Estimated by a model fitted to DFT

{"formula": "I4/mcm Mo5Si3(100) on Fm-3m Al(111)", "xc": "estimated r2SCAN+rVV10", "interfacial work of separation [J m-2]": 3.8}
{"formula": "P63mc ZnS(0001)A covered by Im-3m W(111)", "xc": "estimated r2SCAN+rVV10", "remark": "this method failed a lab check: work of separation", "interfacial work of separation [J m-2]": 2.1}
{"formula": "Ag(001) on Sr-ended SrZrO3(101) (orthorhombic perovskite structure)", "xc": "estimated r2SCAN+rVV10", "remark": "this method failed a lab check: a work of adhesion's change between two substrates", "interfacial work of separation [J m-2]": 0.7}
{"formula": "C2/c SnNb2O6(100) on R-3 MgTiO3(01-12)", "xc": "estimated r2SCAN+rVV10", "interfacial work of separation [J m-2]": 0.7}
{"formula": "P63/mmc NiSb(10-10) on F-43m CdSe(110)", "xc": "estimated r2SCAN+rVV10", "remark": "this method failed a lab check: work of separation", "interfacial work of separation [J m-2]": 0.5}
{"formula": "Fm-3m Cu(100) on Fm-3m SrS(100)", "xc": "estimated r2SCAN+rVV10", "remark": "this method failed a lab check: work of separation", "interfacial work of separation [J m-2]": 0.9}
{"formula": "Fd-3m LuIr2(111) covered by Fm-3m Co2MnAl(111)", "xc": "estimated r2SCAN+rVV10", "interfacial work of separation [J m-2]": 4.8}
{"formula": "C2/m As2Te3(100) on I4/mmm OsAl2(001)", "xc": "estimated r2SCAN+rVV10", "interfacial work of separation [J m-2]": 0.8}